Estimates from a network trained on simulations for real and hypothetical materials (not simulated directly).

| Compound | Symmetry | System | Method | Remark | Result |
|---|---|---|---|---|---|
| CsDySe2 | R-3m | - | ML-HSE06 | - | ΔH$_f$ -1.95 eV per atom |
| AgCuHgSiS$_4$ | I$\bar{4}$ | - | ML-GW (G0W0@HSE06) | - | predicted band gap 1.47 eV |
| amorphous silicon aluminum oxide (Si$_{0.88}$Al$_{0.12}$O$_{1.94}$) | - | - | ML-r2SCAN | a learned potential made the glass | predicted band gap E$_g$ including band-tail states 5.12 eV |
| ordered Cd$_{0.8}$Zn$_{0.2}$S(1 1 0) surface | Cmc2$_1$ | from the bulk band edges | ML-r²SCAN+rVV10 | - | IP 6.29 eV |
| TiN (110)/1L InSe | - | - | ML-r²SCAN+rVV10 | - | work of adhesion W$_{adh}$ for rigid separation 2.42 J/m2 |
| KTaO$_3$/SrTi$_{0.5}$Hf$_{0.5}$O$_3$ heterojunction, strained to LaScO$_3$ (001) | - | - | an ML model of a dielectric-dependent hybrid + spin-orbit coupling | this method failed a lab check | conduction band step from KTaO$_3$ to SrHf$_{0.5}$Ti$_{0.5}$O$_3$ 0.88 eV |
| Pr$_3$ZrH$_4$I$_3$N$_3$Cl$_3$ | P$\bar{1}$ | - | ML-HSE06 | - | high-frequency dielectric constant ε$_∞$ 4.18 |
| CrAlGe | Fdd2 | - | ML-r2SCAN | - | G-modulus 73 GPa |
| amorphous B64C32H4 at 2.215 g/cm³ | - | - | ML-r²SCAN+rVV10 | a learned potential made the glass | elastic modulus (E) 280 GPa |
| WTi2O6 | C2/m | - | ML-r²SCAN+U | - | electron effective mass m* 1.38 m₀ |
| MgTa$_7$Cr$_{12}$Ga$_4$ | Pm | - | ML-r2SCAN | - | predicted band gap 0.00 eV |
| Lu$_2$Mg(SCN)$_4$·2H$_2$O | C2/c | - | ML-r²SCAN+rVV10 | - | K$_0$ 39.6 GPa |
| TiP$_2$O$_6$F$_2$ | P$\bar{3}$m1 | - | ML-r²SCAN+rVV10 | - | electron effective mass m* 1.62 m₀ |
| 3C-SiC (110)–Ti$_2$Ga interface | - | - | ML-r2SCAN | - | γ$_{int}$ 1.44 J/m2 |
| a-B-Hf (47 at.% Hf, balance B, 1.923 g/cm3) | - | - | ML-r²SCAN+rVV10 | a learned potential made the glass | formation energy per atom -0.49 eV per atom |
| TiSe$_2$/1L SnO | - | - | ML-r²SCAN+rVV10 | - | work of adhesion W$_{adh}$ for rigid separation 0.24 J/m2 |
| GeSi$_2$ | Imma | interstitial Si (Si$_\text{i}$) | ML-r²SCAN with HSE06 band edges | further charges may be stable | (+1/0) donor level above the valence band 0.48 eV |
| Ce3Bi2S | Immm | (031) surface | ML-r2SCAN | - | work function Φ 3.16 eV |
| AlAs (110)–ZrIr$_2$ interface | - | - | ML-r2SCAN | - | γ$_{int}$ 0.83 J/m2 |
| Fe2Ti2O7 | C2/m | - | ML-GW (G0W0@r²SCAN) | - | predicted band gap 3.29 eV |
| Ca$_3$GaAl$_3$ | C2/m | - | ML-r2SCAN | - | predicted band gap 0.00 eV |
| BAgGa | P$\bar{6}$m2 | - | ML-r2SCAN | - | bare plasma frequency ω$_{pl}$ 6.91 eV |
| Ba$_2$In$_3$Sn | Cm | - | ML-r2SCAN | - | K$_0$ 34.0 GPa |
| InP/Ge heterojunction, strained to InP (001) | - | - | ML-HSE06 + spin-orbit coupling | this method failed a lab check | conduction band step from InP to Ge -0.20 eV |
| I$\bar{4}$2d AgGaS$_2$ (101)/P4/nmm SnO (001) heterojunction | - | - | ML-r²SCAN+rVV10 with HSE06 band edges | - | valence band step from SnO to AgGaS$_2$ -1.08 eV |
| chalcopyrite magnesium germanium diphosphide | - | O dopant on a P site (O$_\text{P}$) | ML-r²SCAN with HSE06 band edges | further charges may be stable | (+1/0) donor level above the valence band 0.62 eV |
| face-centered cubic metallic rhodium | - | isolated Li solute atom | ML-r2SCAN | - | enthalpy of solution from the pure element -0.19 eV |
| Ir3Au on amorphous Al2O3 with 4.5 O/nm² between them | - | - | ML-r2SCAN | a learned potential made the glass; this method failed a lab check | eWF 6.01 eV |
| GaN (000$\bar{1}$)–Pt$_2$Ge interface | - | - | ML-r²SCAN with HSE06 band edges | this method failed a lab check | n-SBH 1.35 eV |
| Sc (10$\bar{1}$0)/1L PtTe$_2$ | - | - | ML-r²SCAN+rVV10 | - | work of adhesion W$_{adh}$ for rigid separation 3.46 J/m2 |
| BaSiN$_2$ | Cmce | Ag at an interstitial site (Ag$_\text{i}$), growth conditions most conducive to defect formation | ML-r²SCAN with HSE06 band edges | further charges may be stable | defect formation energy E^f for a mid-gap Fermi level 4.71 eV |
| F-terminated diamond (110)–TaB$_2$ interface | - | - | ML-r²SCAN with HSE06 band edges | this method failed a lab check | n-SBH 0.88 eV |